BeP's room-temperature ML-estimated total thermal conductivity is 0.129 W/(cm K).